Calculated results with some random noise added

formula & space group & case & theory & remark & result \\
\hline
HfO2 & Pca21 & 1NN complex of Si on the Hf sublattice with substitutional N on the O site & approximate HSE06 & - & +3/+1 level relative to the VBM 2.33 eV \\
diamond-cubic Ge & Fd-3m & 1NN complex of the C_Ge substitutional defect with a single Ge vacancy & approximate HSE06 & - & transition level above valence band (-1/-2) 0.56 eV \\
wurtzite AlN & - & Ti at a site normally held by Al as a nearest neighbour of one Si atom in place of a host Al atom & approximate HSE06 & - & energy of the +1/0 transition above the valence band top 4.61 eV \\
4H-SiC & - & substitutional B on the C site next to one Mg atom in place of a host Si atom & approximate HSE06 & B_C–Mg_Si can rearrange into a lower defect & ε(-1/-2) − E_V 1.82 eV \\
rutile SnO2 & - & V_Sn vacancy & approximate HSE06 & the host may rearrange around v_Sn(-1); v_Sn can rearrange into a lower defect & transition level above valence band (-1/-3) 2.27 eV \\
monoclinic ZrO2 & - & Ta substituting for Zr adjacent to N occupying one O site & approximate HSE06 & N_O–Ta_Zr(+6) may not be converged & ε(+6/+5) above the valence band maximum 0.25 eV \\
quartz-type GeO2 & - & complex of a Hf atom occupying a Ge site and an Y atom occupying a Ge site & approximate HSE06 & Hf_Ge–Y_Ge(0) is lower with its parts further apart; Hf_Ge–Y_Ge(-1) is lower with its parts further apart & transition level above valence band (0/-1) 2.67 eV \\
α-quartz SiO2 & P3221 & Ga_Si-Na_i complex & approximate HSE06 & - & transition level above valence band (+1/0) 0.9 eV \\